## Ho2NiAl8 (No. 123)
ML-DFT (r2SCAN) results
density of states at the Fermi level: 0.277 per eV per atom

## BiPt6Cu (No. 166)
ML-DFT (r2SCAN) results
density of states at the Fermi level: 0.85 per eV per atom

## Li3MgZn5Ni3 (C2)
ML-DFT (r2SCAN) results
density of states at the Fermi level: 0.366 per eV per atom

## Ca2Ir2Al (No. 71)
ML-DFT (r2SCAN) results
density of states at the Fermi level: 0.378 per eV per atom

## Mn2SiNi18 (No. 63)
ML-DFT (r2SCAN) results
density of states at the Fermi level: 0.88 per eV per atom

## In8Ru2Zn (C2/m)
ML-DFT (r2SCAN) results
density of states at the Fermi level: 0.457 per eV per atom

## BaCaN (No. 160)
ML-r²SCAN+rVV10 results
density of states at the Fermi level: 0.343 per eV per atom

## Ba2Ca2Ga21Ir4Au2 (No. 160)
ML-DFT (r2SCAN) results
density of states at the Fermi level: 0.289 per eV per atom

## Ta2Ni3Pt2 (No. 12)
ML-DFT (r2SCAN) results
density of states at the Fermi level: 0.488 per eV per atom

## Y2CrCo3Mn4 (No. 115)
ML-DFT (r2SCAN) results
density of states at the Fermi level: 0.582 per eV per atom

## Ti2Ga2Cu3Ni6Pt (P-4m2)
ML-DFT (r2SCAN) results
density of states at the Fermi level: 0.490 per eV per atom

## PdTa2S4 (Imm2)
ML-DFT (r2SCAN) results
density of states at the Fermi level: 0.265 per eV per atom

## Ca6Mg3ZnGa6Bi2 (No. 9)
ML-r²SCAN+rVV10 results
density of states at the Fermi level: 0.228 per eV per atom

## ScTi2TaN (P4/mmm)
ML-DFT (r2SCAN) results
density of states at the Fermi level: 0.676 per eV per atom

## Sn3As2 (No. 166)
ML-DFT (r2SCAN) results
density of states at the Fermi level: 0.269 per eV per atom

## Hf20Al5Bi2P3 (No. 25)
ML-DFT (r2SCAN) results
density of states at the Fermi level: 0.548 per eV per atom

## Sr2W2N3 (No. 5)
ML-DFT (r2SCAN) results
density of states at the Fermi level: 0.248 per eV per atom

## V4Mo3Co2 (No. 12)
ML-DFT (r2SCAN) results
density of states at the Fermi level: 0.72 per eV per atom

## Mg3AlV2Co3Ni3 (No. 191)
ML-DFT (r2SCAN) results
density of states at the Fermi level: 0.458 per eV per atom

## Mg22InAg2Ge21Pt28 (No. 64)
ML-DFT (r2SCAN) results
density of states at the Fermi level: 0.268 per eV per atom

## La7Ti6Ni4Sn2Ir6 (I4/mmm)
ML-DFT (r2SCAN) results
density of states at the Fermi level: 0.664 per eV per atom

## Y6MoIr3Pd (No. 217)
ML-DFT (r2SCAN) results
density of states at the Fermi level: 0.564 per eV per atom

## Mg4Rh3Zn (No. 139)
ML-DFT (r2SCAN) results
density of states at the Fermi level: 0.259 per eV per atom

## Ca3La2Al7Ni2 (C2221)
ML-DFT (r2SCAN) results
density of states at the Fermi level: 0.492 per eV per atom

## VGa5Co4Rh6Se (No. 166)
ML-DFT (r2SCAN) results
density of states at the Fermi level: 0.298 per eV per atom

## Mo3Ga2GeSi3 (No. 5)
ML-DFT (r2SCAN) results
density of states at the Fermi level: 0.492 per eV per atom

## Mg2Ni3Sb2 (No. 160)
ML-DFT (r2SCAN) results
density of states at the Fermi level: 0.464 per eV per atom

## Cd2RhZnN (No. 123)
ML-DFT (r2SCAN) results
density of states at the Fermi level: 0.278 per eV per atom

## Y3MgAl3 (C2/m)
ML-DFT (r2SCAN) results
density of states at the Fermi level: 0.567 per eV per atom

## V2Pt9As (P4/mmm)
ML-DFT (r2SCAN) results
density of states at the Fermi level: 0.678 per eV per atom

## Y4ZrAs5 (Cc)
ML-r²SCAN+rVV10 results
density of states at the Fermi level: 0.224 per eV per atom

## BCrGeSe4 (No. 91)
ML-DFT (r2SCAN) results
density of states at the Fermi level: 0.180 per eV per atom